These calculated values have been blurred a little, so none is exact.

Approximate HSE06 hybrid DFT binding energy of the complex (positive means attraction) for Fermi energy at mid-gap for the H_i–C_Ga center in wurtzite gallium nitride (No. 186): about 1.7 eV.
The binding energy of the complex (positive means attraction) for N_O^4+ + V_O^2+ ⇌ (N_O–V_O)^6+ for the V_O–N_O center in hexagonal lanthanum oxide (remark: N_O–v_O(+6) has rearranged away from the named sites; N_O–v_O(+6) may not be converged; N_O(+4) may not be converged; a level of N_O–v_O may be missing), according to approximate PBE0, is about -0.7 eV.
Modelling Mg on Zn's site next to interstitial Li in wurtzite ZnO (P63mc) with approximate HSE06 hybrid DFT, one finds that the binding energy of the complex (positive means attraction) for Mg_Zn^0 + Li_i^+ ⇌ (Mg_Zn–Li_i)^+ is about 0.1 eV.
Going by approximate HSE06 hybrid DFT, the binding energy of the complex (positive means attraction) for Al_Si^- + P_Si^- ⇌ (Al_Si–P_Si)^2- for the P_Si–Al_Si center in Si2N2O (disilicon dinitride oxide) (No. 36) should be -0.4 eV.
Result for the Ti_Ga–Hf_Ga center in β-gallium oxide (No. 12), approximate PBE0 level, binding energy of the complex (positive means attraction) for Hf_Ga^+ + Ti_Ga^0 ⇌ (Hf_Ga–Ti_Ga)^+: 0.28 eV.
With approximate PBE0, the binding energy of the complex (positive means attraction) for C_O^2- + C_O^2- ⇌ (C_O–C_O)^4- for the C_O–C_O center in monoclinic zirconia (remark: a level of C_O–C_O may be missing) is about -0.4 eV.
For a system consisting of C on O's site next to La on Zr's site in HfZrO4 (Pc, an ordered alloy), the approximate r2SCAN meta-GGA binding energy of the complex (positive means attraction) for C_O^2+ + La_Zr^- ⇌ (C_O–La_Zr)^+ is about 0.97 eV.
The binding energy of the complex (positive means attraction) for Ga_Al^0 + Hf_Al^+ ⇌ (Ga_Al–Hf_Al)^+ obtained with approximate HSE06 hybrid DFT for the Hf_Al–Ga_Al center in α-alumina is about -0.1 eV.
The approximate PBE0 value of the binding energy of the complex (positive means attraction) for Sr_Hf^0 + Sr_Hf^0 ⇌ (Sr_Hf–Sr_Hf)^0 for Sr on Hf's site next to Sr on Hf's site in HfO2 (Pca21) is 0.5 eV.
The predicted binding energy of the complex (positive means attraction) for V_Ge^0 + H_i^+ ⇌ (V_Ge–H_i)^+ for the H_i–V_Ge center in tetragonal germanium dioxide (remark: the host may rearrange around v_Ge–H_i(+1); v_Ge–H_i can rearrange into a lower defect; v_Ge(0) can rearrange into a lower defect; the host may rearrange around v_Ge(0); v_Ge can rearrange into a lower defect), using approximate HSE06 hybrid DFT, is 1.66 eV.
The approximate PBE0 binding energy of the complex (positive means attraction) for Al_Hf^- + V_O^2+ ⇌ (Al_Hf–V_O)^+ for the V_O–Al_Hf center in monoclinic hafnium oxide (No. 14) is about 1.8 eV.
Here the binding energy of the complex (positive means attraction) for B_Si^+ + Ti_Hf^0 ⇌ (B_Si–Ti_Hf)^+ for the Ti_Hf–B_Si center in HfSiO4 (hafnium silicate) (No. 141) (remark: the host may rearrange around B_Si–Ti_Hf(+1)) is given by approximate PBE0 as about 0.22 eV.
The approximate HSE06 hybrid DFT binding energy of the complex (positive means attraction) for Fermi energy at mid-gap for Cl on Se's site next to interstitial H in zinc-blende ZnSe (F-43m) is about 0.5 eV.
